Estimates, from a fitted model

# ML-estimated band gap E_g [eV]; ML-estimated formation enthalpy [eV/atom]; ML-estimated Debye temperature [kelvin]
CuAu₀.₉₉Li₀.₀₁Se₄ = 0.56 -0.12 210
RbAlZnTe3 = 2.23 -0.84 160
CsLaMgTe3 = 2.41 -1.46 140
BaP₂SeO₈ = 5.22 -2.36 320
Ag₂HgSe₄Si = 1.55 -0.32 170
thallic chloride = 3.41 -0.82 120
Ba8As4S15 = 2.67 -1.60 200
Cs3.9K0.1SiTe4 (P-43n) = 2.27 -1.04 110
CsSnCl₀.₅₈Br₂.₄₂ = 2.00 -1.41 140
orthorhombic Y₀.₄La₀.₆ZnMo₂O₈ (Pbca) = 3.57 -2.43 340
LiTi₀.₆Zr₀.₄Si₂O₆ = 2.61 -3.12 640
CsTa3Mg2O10 = 4.15 -3.02 370
RbSiSe₆ = 2.15 -0.56 170
K₄Pt₂₁Se₂₄ = 0.98 -0.43 150
Cu₁.₉₅Zn₁.₁Sn₀.₈₆₄Ge₀.₀₉₆Se₄ = 1.04 -0.49 250
CuGeS2 = 1.86 -0.41 330
orthorhombic CuBiSBr₂ (Cmcm) = 1.13 -0.55 170
CsCeGeSe₄ = 2.15 -1.39 160
Sr₄Mn₂Ge₄Se₃S₉ = 2.23 -1.28 250
NaGa5O8 = 4.58 -2.24 440
Na2CdGe2S0.8Se5.2 = 2.36 -0.71 180
Ba₃Fe₂SeO₉ = 2.11 -2.29 380
ZnP₀.₁As₁.₉ = 1.13 -0.25 300
Ba5Li2CoSe5O14 = 3.14 -2.04 290
Cu₄P₈C₃O₂₉ = 3.45 -1.96 420
C2S3I0.6Cl0.4 = 2.43 0.20 170
Li₂.₂Cs₀.₈SrIrN₃ = 0.69 -0.49 300
CdIn₄P₄S = 1.40 -0.43 270
BaSm₂Zn₄Se₇S = 2.08 -1.48 240
CsCeCdS₃ = 2.67 -1.73 190
Ge₂Hg₃K₂O₈ = 2.97 -1.38 220
K₂PdBr₂.₇Cl₁.₃ = 1.71 -1.48 160